Surrogate-model predictions

crystal, symmetry, system, functional, remark, result
Al2O3, R-3c, "interstitial N atom [-1], corundum", ML-predicted r2SCAN, -, hopping barrier for long-range diffusion 1.84 eV
4H-SiC, P63mc, C_i defect paired with Cl on the Si sublattice at nearest-neighbour distance, surrogate HSE06, -, equilibrium binding energy at the valence band's top -0.73 eV
monoclinic HfO2, -, complex of the Cr_i defect and W occupying one Hf site at nearest-neighbour separation, ML-HSE06, shallow levels aren't counted, "-1/-2 level, VBM-referenced 4.99 eV"